Estimated by a model fitted to DFT

| crystal | method | remark | result |
|---|---|---|---|
| film of NdTe(100) on Lu2Ti2O7(100) | ML-estimated r²SCAN+rVV10 | this method failed a lab check: work of separation | interface separation energy 1.14 J m⁻² |
| I4/mcm Nb5Si3(100) on Pm-3n Mo3Ge(100) | ML-estimated r²SCAN+rVV10 | - | interface separation energy 4.35 J m⁻² |
| R-3m PtCoO2(01-12) on P42/ncm AuI(001) | ML-estimated r²SCAN+rVV10 | this method failed a lab check: work of separation | interface separation energy 0.45 J m⁻² |
| Y(0001) coating on Al2SiO5(001) | ML-estimated r²SCAN+rVV10 | this method failed a lab check: a work of adhesion's change between two substrates | work of interfacial separation per unit area 2.2 J m⁻² |
| Cu(001) on LiCl(001) (rock salt structure) | ML-estimated r²SCAN+rVV10 | this method failed a lab check: a work of adhesion's change between two substrates | work of interfacial separation per unit area 0.41 J m⁻² |
| film of Cr3C2(001) on LaMg2(100) | ML-estimated r²SCAN+rVV10 | - | interface separation energy 2.75 J m⁻² |
| film of Pd3Te2(010) on Ag3Sn(100) | ML-estimated r²SCAN+rVV10 | - | interface separation energy 1.68 J m⁻² |
| film of LiTl(110) on FeP2(001) | ML-estimated r²SCAN+rVV10 | this method failed a lab check: work of separation | interface separation energy 1.87 J m⁻² |
| Au(001) on MoB2(01−12) (rhombohedral MoB2 structure) | ML-estimated r²SCAN+rVV10 | this method has passed no lab check, and failed one on pairs that react | work of interfacial separation per unit area 2.95 J m⁻² |
| film of YIr2(100) on TaTe2(20-1) | ML-estimated r²SCAN+rVV10 | - | interface separation energy 1.62 J m⁻² |
| film of MgO(100) on Ba2NF(10-14) | ML-estimated r²SCAN+rVV10 | - | interface separation energy 0.71 J m⁻² |
| CuAu(101) coating on TiC(001) | ML-estimated r²SCAN+rVV10 | this method has passed no lab check, and failed one on pairs that react | work of interfacial separation per unit area 1.98 J m⁻² |